Short answer: ML-estimated static permittivity of Cs₇Fe₄Br₁₉ is 6.5.

Note that the room-temperature ML-estimated static relative permittivity of Li6YbTaP2O12 is 11.7.

EuTaNi2O6 — ML-estimated static dielectric constant: 21.5

Sample: SrTi₀.₄₇Ru₀.₅₃O₃. Known ML-estimated static relative permittivity: 100.

Take the ML-estimated static dielectric constant of Ba₂DyNbTi₀.₀₀₅₄Ce₀.₀₁₂₆O₆.₀₄ to be 35.7.

At ambient conditions the ML-estimated static dielectric constant of Bi2Te9Sb2Hg3 is 136.